Estimates for ideal, clean interfaces

When an Ir3Ge7(100) (Im-3m)/Y2BiO2(001) (I4/mmm) stack is calculated with surrogate r2SCAN+rVV10, the work per unit area to separate the interface into two free surfaces is 2.83 J m-2.

We ran surrogate r2SCAN+rVV10 on P6/mmm NbAu2(10-10) on I4/mcm Pt3Ge(112) and found that its work per unit area to separate the interface into two free surfaces is 4.68 J m-2.

When a Co2Al9(101) (P21/c)/YGe3(021) (Cmcm) stack is calculated with surrogate r2SCAN+rVV10, the work per unit area to separate the interface into two free surfaces is 2.39 J m-2.

We ran surrogate r2SCAN+rVV10 on a ThTe(111) (Pm-3m)/Co2FeSi(100) (Fm-3m) stack and found that its work per unit area to separate the interface into two free surfaces is 3.65 J m-2.

When Fm-3m Ni(111) on Pn-3m Ag2O(100) is calculated with surrogate r2SCAN+rVV10 (remark: this method failed a lab check: work of separation), the work per unit area to separate the interface into two free surfaces is 3.3 J m-2.

When RuAl(110) in contact with α-silicon nitride-type Si3N4(10−10) is calculated with surrogate r2SCAN+rVV10 (remark: this method failed its lab check), the reversible work per unit area to separate the interface into two free surfaces is 2.7 J m-2.

When a Ba3P2O8(0001) (R-3m)/YScO3(110) (Pnma) stack is calculated with surrogate r2SCAN+rVV10, the work per unit area to separate the interface into two free surfaces is 1.25 J m-2.

We ran surrogate r2SCAN+rVV10 on Fm-3m LaTe(100) on P4/mmm BaNb7O9(001) and found that its work per unit area to separate the interface into two free surfaces is 1.2 J m-2.

When a W5Si3(101) (I4/mcm)/NbB(010) (Cmcm) stack is calculated with surrogate r2SCAN+rVV10, the work per unit area to separate the interface into two free surfaces is 4.71 J m-2.

When a CaS(100) (Fm-3m)/SiS2(110) (Ibam) stack is calculated with surrogate r2SCAN+rVV10, the work per unit area to separate the interface into two free surfaces is 0.21 J m-2.

We ran surrogate r2SCAN+rVV10 on a SrNbO3(101) (Pnma)/NdS2(100) (P21/c) stack (remark: this method failed a lab check: work of separation) and found that its work per unit area to separate the interface into two free surfaces is 1.96 J m-2.

When a LaScO3(100) (Pnma)/Ba3V2O8(01-12) (R-3m) stack is calculated with surrogate r2SCAN+rVV10, the work per unit area to separate the interface into two free surfaces is 1.17 J m-2.

When Al3Sc(111) on La2O3(0001) (A-type sesquioxide structure) is calculated with surrogate r2SCAN+rVV10 (remark: this method failed a lab check: a work of adhesion's change between two substrates), the reversible work per unit area to separate the interface into two free surfaces is 1.17 J m-2.

We ran surrogate r2SCAN+rVV10 on P63/mmc Ti3Al(0001) on Fm-3m Al(110) and found that its work per unit area to separate the interface into two free surfaces is 3.14 J m-2.

We ran surrogate r2SCAN+rVV10 on a NbAs2(10-1) (C2/m)/NaI(100) (Fm-3m) stack (remark: this method failed a lab check: work of separation) and found that its work per unit area to separate the interface into two free surfaces is 0.29 J m-2.

We ran surrogate r2SCAN+rVV10 on a Si3Ge(110) (P-4m2) [diamond structure (100)]/Bi2GeO5(100) (Cmc21) stack and found that its work per unit area to separate the interface into two free surfaces is 3.14 J m-2.